Output of a DFT surrogate for known or invented materials (not calculations):

With ML-r²SCAN+rVV10, we obtain for P-3m1 SnS2(0001) on R-3c Ga2O3(01-12) (remark: this method failed a lab check) a work of separation of 0.4 J/m².
With ML-r²SCAN+rVV10, we obtain for Rb₂PtCl₆(111) covered by Gd₃BiO₃(100) (remark: this method failed a lab check) a work of separation of 1.2 J/m².
With ML-r²SCAN+rVV10, we obtain for RbHoSe₂(101̄4) covered by K₃AuO(110) (remark: this method failed a lab check) a work of separation of 0.5 J/m².
With ML-r²SCAN+rVV10, we obtain for RbCl(100) covered by Mn₅Ge₃(101̄0) (remark: this method failed a lab check) a work of separation of 0.3 J/m².
With ML-r²SCAN+rVV10, we obtain for Si₂CN₄(100) covered by Li(110) (remark: this method failed a lab check) a work of separation of 1.7 J/m².
Calculations on CrSi₂(101̄0) covered by Pd(110) with ML-r²SCAN+rVV10 (remark: this method failed a lab check) yield a work of separation of 4.8 J/m².
With ML-r²SCAN+rVV10, we obtain for R-3m CuAlO2(01-12) on R-3m B(11-20) (remark: this method failed a lab check) a work of separation of 1.7 J/m².
Calculations on HfSe₂(0001) covered by Sc₅Si₃(101̄0) with ML-r²SCAN+rVV10 (remark: this method failed a lab check) yield a work of separation of 1.5 J/m².
Calculations on Sc₂O₃(110) covered by hexagonal C(0001) with ML-r²SCAN+rVV10 (remark: this method failed a lab check) yield a work of separation of 0.4 J/m².
With ML-r²SCAN+rVV10, we obtain for KZnF₃(100) covered by NaCl(100) (remark: this method failed a lab check) a work of separation of 0.7 J/m².
With ML-r²SCAN+rVV10, we obtain for TiSi(001) covered by YScO₃(001) (remark: this method failed a lab check) a work of separation of 2.0 J/m².
Calculations on InTe(100) covered by CaTiO₃(010) with ML-r²SCAN+rVV10 (remark: this method failed a lab check) yield a work of separation of 0.6 J/m².
Calculations on Fe₄N(111) covered by Ti₅Al₂C₃(0001) with ML-r²SCAN+rVV10 (remark: this method failed a lab check) yield a work of separation of 5.2 J/m².
Calculations on Fm-3m BaO(100) on Pnnm FeP2(010) with ML-r²SCAN+rVV10 (remark: this method failed a lab check) yield a work of separation of 0.5 J/m².
Calculations on BaAl₂O₄(101̄0) covered by Se(101̄0), coincidence cell 2 with ML-r²SCAN+rVV10 (remark: this method failed a lab check) yield a work of separation of 0.5 J/m².
Calculations on P6/mmm MgB2(0001) on P4/nmm BiOCl(001), fit 2 with ML-r²SCAN+rVV10 (remark: this method failed a lab check) yield a work of separation of 0.5 J/m².